| formula | symmetry | system | method | remark | result |
|---|---|---|---|---|---|
| rubidium sodium scandium chloride Rb2NaScCl6 | Fm-3m | - | ML-DFT (r2SCAN) | - | electron effective mass 4.5 electron masses |
| interface between Al(111) and CaWO4(112) (scheelite structure) | - | - | ML-r²SCAN+rVV10 | this method failed a lab check | work of separation 0.63 J/m² |
| Cs2PbF6 | P-3m1 | - | ML-r²SCAN0 | without LO-TO splitting | highest zone-center phonon 531 cm⁻¹ |
| As2Se3 | P21/c | O on As's site, in the growth that favours it most | ML-r²SCAN+rVV10 with HSE06 band edges | further charges may be stable | formation energy with Fermi level in mid gap 1.37 eV |
| amorphous Al19.3Ti8.9Zr7.1Ba1.9O62.8 | - | - | ML-r²SCAN with HSE06's shift | a learned potential made the glass; this method failed a lab check | predicted Tauc gap 4.45 eV |
| NiBiIO6 | P-31c | (10-10) face | ML-DFT (r2SCAN) | - | surface energy 0.84 J/m² |
| yttrium zinc arsenide YZn3As3 | R-3 | (10-10) face | ML-DFT (r2SCAN) | - | ionization energy 4.54 eV |
| amorphous Si–B–Al–O–N (18.4 at.% Si, 10.8 at.% B, 10.8 at.% Al, 41.4 at.% O and 18.6 at.% N) | - | - | ML-r²SCAN with HSE06's shift | a learned potential made the glass; this method failed a lab check | predicted Tauc gap 5.52 eV |